Machine-learning estimates, not calculations

[surrogate HSE06] baddeleyite (ZrO2), Cd at a Zr site next to substitutional Ta on the Zr sublattice (remark: shallow levels aren't counted): +1/0 thermodynamic level (from VBM) = 0.96 eV
[ML-estimated HSE06] alpha-Ge, complex of substitutional C on the Ge sublattice and a Sb_Ge substitution: binding energy (positive if they attract) (between neutral defects) = 0.06 eV
[ML-HSE06] 4H-SiC (P63mc), Si at a site normally held by C directly beside In substituting for C: energy gain upon In_C(0) + Si_C(0) → In_C–Si_C(0) = 0.31 eV
[ML-estimated HSE06] monoclinic HfO2, Re on Hf's site next to Sn on Hf's site: complex binding energy, Re_Hf(-2) + Sn_Hf(-2) → Re_Hf–Sn_Hf(-4) = -0.63 eV
[estimated HSE06] zinc-blende GaAs, Se atom occupying an As site paired with a vacant As site (remark: shallow levels aren't counted): transition level above valence band (+2/0) = 0.48 eV
[ML-predicted HSE06] wurtzite ZnO (P63mc), nearest-neighbor pair of interstitial Li and Y on the Zn site: charge-neutral pair binding energy = -0.39 eV
[ML-predicted HSE06] rock-salt MgO, Sn on Mg's site next to interstitial C (remark: shallow levels aren't counted): ε(-1/-2) − E_V = 5.47 eV
[ML-estimated HSE06] silicon, 1NN complex of the Ti-on-Si substitution with a single Na interstitial: stabilization energy of the pair in Ti_Si(0) + Na_i(+1) → Ti_Si–Na_i(+1) = 0.18 eV
[surrogate HSE06] bixbyite Y2O3, substitutional Ca on the Y site next to Na substituting for Y: binding energy associated with Ca_Y(-1) + Na_Y(0) → Ca_Y–Na_Y(-1) = 0.6 eV
[ML-estimated HSE06] wurtzite GaN (P63mc), Nb at a site normally held by Ga paired with a single Ti atom replacing Ga at nearest-neighbour distance: binding energy of the +1 complex = 0.31 eV
[ML-estimated HSE06] wurtzite AlN, Sr_Al-H_i pair (remark: shallow levels aren't counted): ε(+2/+1) − E_V = 0.23 eV
[estimated HSE06] alpha-Al2O3, Te on O's site next to interstitial Fe (remark: shallow levels aren't counted): (+5/+4) level measured from the valence band maximum = 0.82 eV